Properties predicted by machine learning for materials that may not exist (not calculations).

| crystal | space group | system | functional | remark | valence band maximum below the vacuum level [eV] |
|---|---|---|---|---|---|
| triclinic BiAl3Te6 (bismuth aluminum telluride) | P1 | (01-1) facet, from the bulk band edges | ML-HSE06 | - | 5.74 |
| tetragonal HoOF (100) | P4/nmm | from the bulk band edges | ML-r2SCAN | 4f levels left out | 5.70 |
| hexagonal NaHfO2 (sodium hafnium oxide) | P63/mmc | (10-11) facet, from the bulk band edges | ML-HSE06 | - | 3.17 |
| monoclinic Cs2CO3 (31-2) | C2/m | from the bulk band edges | ML-r2SCAN | - | 3.96 |
| trirutile Li2GeF6 (001) | - | from the bulk band edges | ML-HSE06 | - | 9.87 |
| tetragonal ZnGeAs2 (101) | I-42d | from the bulk band edges | ML-r2SCAN | - | 4.59 |
| Rb4V2O7 | P-3m1 | (10-10) surface, from the bulk band edges | ML-r2SCAN | - | 4.78 |
| hexagonal LaFeO3 (lanthanum iron oxide) | P63/mmc | (10-12) facet, from the bulk band edges | ML-HSE06 | - | 6.24 |
| rhombohedral Ba2La2SiNb2O12 (0001) | R-3 | from the bulk band edges | ML-HSE06 | - | 5.37 |
| orthorhombic SrMgSi (strontium magnesium silicide) | Pnma | (001) facet, from the bulk band edges | ML-r2SCAN | - | 2.11 |
| trigonal SrMg2N2 (strontium magnesium nitride) | P-3m1 | (10-12) facet, from the bulk band edges | ML-HSE06 | - | 3.42 |
| monoclinic Ba3CoO4 (barium cobalt oxide) | C2/c | (001) facet, from the bulk band edges | ML-r2SCAN+U | - | 3.34 |